Properties predicted by machine learning for materials that may not exist (not simulated directly)

## AgPSr in P4/nmm, #129
ML-r2SCAN + spin-orbit coupling results
conduction band spin-splitting energy: 0.0 meV

## AgCl16Cs3Sb4 in P-6m2, #187
ML-r2SCAN + spin-orbit coupling results
conduction band spin-splitting energy: 1.2 meV